| Formula | Symmetry | Method | Result |
|---|---|---|---|
| rhombohedral Bi3Ca4Na | R-3m, #166 | ML-r2SCAN+rVV10 | cohesive energy per atom with spin-orbit coupling (SOC) 2.9 eV/atom |
| tetragonal Hf4TiZn5 | P4/mmm, #123 | ML-DFT-r2SCAN | absorptive part of the interband relative permittivity at 2 eV 26 |